Estimates, from a fitted model

For each compound: ML-estimated thermal conductivity κ [W/(m K)]; ML-estimated formation enthalpy [eV/atom]
CsSbAs4S4F12 | 0.80 -1.77
BaF$_2$O$_6$Pb$_2$Zn$_2$ | 1.66 -1.85
BrO | 2.15 -0.07
Sr$_9$W$_2$Ru$_6$O$_{27}$ | 1.78 -2.33
Bi2Ba0.04Sn0.96Se4 | 0.71 -0.40
Hf$_3$Ni$_3$As$_4$ | 3.33 -0.85
Ca$_3$Ti$_2$S$_7$ | 0.98 -1.89
YbZnS2 | 2.05 -1.67